Formula & Functional & Remark & Result \\
\hline
amorphous As15Si16Te52S17 & ML-HSE & a learned potential made the glass & predicted bandgap without tail states 1.71 eV \\
amorphous 22Y2O3·40.2MgO·37.8SiO2 & ML-HSE & a learned potential made the glass & predicted band gap (tail states included) 5.36 eV \\
amorphous Ge34Al16Se50 & ML-HSE & a learned potential made the glass & predicted bandgap without tail states 2.11 eV \\
amorphous 78SiO2·14Al2O3·7.9Y2O3 & ML-HSE & a learned potential made the glass & predicted band gap (tail states included) 5.85 eV \\
a-(SiO2)0.864(Ta2O5)0.136 & ML-HSE & a learned potential made the glass & predicted band gap (tail states included) 5.42 eV \\
a-Ge7Si9As13S71 & ML-HSE & a learned potential made the glass & predicted bandgap without tail states 3.14 eV \\
a-La0.71Si0.29O1.344N0.201 & ML-r²SCAN & a learned potential made the glass & predicted band gap (tail states included) 3.37 eV \\
a-(Al2O3)0.77(SrO)0.23 & ML-HSE & a learned potential made the glass & predicted band gap (tail states included) 5.09 eV \\
amorphous 50.5SiO2·46.4MgO·3.1Ta2O5 & ML-HSE & a learned potential made the glass & predicted band gap (tail states included) 5.40 eV \\
a-Si0.49La0.32Al0.19O1.472N0.182 & ML-r²SCAN & a learned potential made the glass & predicted band gap (tail states included) 3.72 eV \\
a-Ga17As22Te61 & ML-r²SCAN+D3 & a learned potential made the glass & predicted bandgap without tail states 1.03 eV \\
amorphous Ge24Sb3Te73 & ML-r²SCAN+D3 & a learned potential made the glass & predicted bandgap without tail states 0.91 eV \\
a-Si0.74Al0.21Ti0.05O1.048N0.564 & ML-r²SCAN & a learned potential made the glass & predicted band gap (tail states included) 2.29 eV \\
a-Ge60Si7Se33 & ML-HSE & a learned potential made the glass & predicted bandgap without tail states 1.60 eV \\
a-Mg0.61Al0.39O0.701N0.33 & ML-HSE & a learned potential made the glass & predicted band gap (tail states included) 3.25 eV \\
a-Si14As19Se46S21 & ML-r²SCAN+D3 & a learned potential made the glass & predicted bandgap without tail states 2.10 eV \\